crystal & method & remark & predicted optical band gap (Tauc) [eV] \\
\hline
amorphous Si22Ag11Se53Te14 & ML-r²SCAN with HSE06's shift & a learned potential made the glass; this method failed a lab check & 1.27 \\
amorphous Ta23Sb14Se63 & ML-r²SCAN with HSE06's shift & a learned potential made the glass; this method failed a lab check & 1.68 \\
amorphous Ga$_{36}$Sb$_{37}$Se$_{27}$ & ML-r²SCAN with HSE06's shift & a learned potential made the glass; this method failed a lab check & 0.56 \\
amorphous Zr73Fe25Ta2 oxide & ML-r²SCAN with HSE06's shift & a learned potential made the glass; this method failed a lab check & 4.40 \\
amorphous Ca$_{0.53}$La$_{0.47}$O$_{1.235}$ & ML-r²SCAN with HSE06's shift & a learned potential made the glass; this method failed a lab check & 4.61 \\
amorphous Al84Na16 oxide & ML-r²SCAN with HSE06's shift & a learned potential made the glass; this method failed a lab check & 5.32 \\
amorphous Ge32S45Ag23 & ML-r²SCAN with HSE06's shift & a learned potential made the glass; this method failed a lab check & 1.18 \\
amorphous SiMgBO$_{x}$N$_{y}$ (Si:Mg:B = 66:20:14, O:N = 42:58) & ML-r²SCAN with HSE06's shift & a learned potential made the glass; this method failed a lab check & 4.96 \\